Neural-network predictions for possibly hypothetical materials (not first-principles results)

Compound & Symmetry & Case & Theory & Remark & Result \\
\hline
C18H14MnOs8O4 & P-1 & - & ML-HSE06 & - & estimated energy band gap 1.68 eV \\
amorphous As44Sb7Ga10Te39 & - & - & an ML model of a learned potential & - & volumetric mass density 5.29 g/cm³ \\
In$_{0.5625}$Ga$_{0.4375}$As$_{0.25}$P$_{0.75}$/InP$_{1-x}$Sb$_{x}$ (x = 0.5625) heterojunction, pseudomorphic on GaSb(001) & - & - & ML-HSE06 with spin–orbit coupling & this method failed a lab check & valence band offset ΔE$_{v}$ (positive if lower in InP$_{0.4375}$Sb$_{0.5625}$) -0.38 eV \\
CuTbPbSe$_{3}$ & Pnma, #62 & - & ML-r2SCAN+rVV10 & - & incompressibility 56 GPa \\
CrMgLiF$_{6}$ (2$\bar{1}$$\bar{1}$4) & P$\bar{3}$1c, #163 & from the bulk band edges & ML-HSE06 & - & VBM depth below vacuum 9.71 eV \\
KAl4Sb12 & Im-3 & - & ML-r²SCAN & - & estimated energy band gap 0.00 eV \\
Cs2RbNp3O12 & R-3m & - & ML-r²SCAN & - & electron band mass 16.5 m0 \\
Ti$_{3}$Sc$_{7}$ (105) & Immm, #71 & - & ML-PBEsol & - & work function 3.53 eV \\